At the ML-r2SCAN+rVV10 with HSE06 band edges level, monolayer MoTe2 on HfN(100) (remark: this method failed a lab check) shows an electron Schottky barrier of 0.50 eV.

At the ML-r2SCAN+rVV10 with HSE06 band edges level, Immm V3B4(001) on C2/c Ta2O5(110) (remark: this method failed a lab check) shows an electron Schottky barrier of 0.73 eV.

According to ML-DFT-r2SCAN, orthorhombic CdCo5Ni6Rh2 [Fddd] has a predicted band gap of 0.00 eV.

At the ML-DFT-PBEsol level, the (110) surface of Gd2GaIn [Fm-3m] shows a specific surface energy of 1.01 J/m².